ML-r2SCAN+rVV10 with HSE06 band edges predicts that ruthenium (0001)/4H-type silicon carbide (11−20) has a ΦBn of 1.61 eV. ML-r2SCAN+rVV10 with HSE06 band edges predicts that vanadium (110)/lanthanum oxyorthosilicate (100) has a ΦBn of 1.66 eV. ML-r2SCAN+rVV10 with HSE06 band edges predicts that indium (101)/lithium aluminate (100) has a ΦBn of 2.12 eV. ML-r2SCAN+rVV10 with HSE06 band edges gives bismuth (0001)/calcium tungstate (001) a ΦBn of 1.22 eV. ML-r2SCAN+rVV10 with HSE06 band edges gives hafnium (0001)/lead(II) oxide (001) a ΦBn of 0.49 eV. ML-r2SCAN+rVV10 with HSE06 band edges gives scandium trialuminide (111)/tantalum pentoxide (100) a ΦBn of 0.58 eV. ML-r2SCAN+rVV10 with HSE06 band edges gives cobalt aluminide (110)/lithium gallate (100) a ΦBn of 1.44 eV. ML-r2SCAN+rVV10 with HSE06 band edges predicts that silver (001)/quartz-type silica (0001) has a ΦBn of 1.93 eV.